## Nd3S2I5 (Pnma)
ML-r²SCAN+rVV10 results
hole mass: 1.6 mₑ

## Ba2CuAg (R3m)
ML-r²SCAN+rVV10 results
predicted Eg: 0.0 eV

## Tl2Se2O6·2H2O (Pnma), (011) slab, from the bulk band edges
ML-HSE06 results
ionization energy: 7.1 eV

## Rb2LiCaNiMoF10 (C2/m)
ML-HSE06 results
predicted Eg: 3.9 eV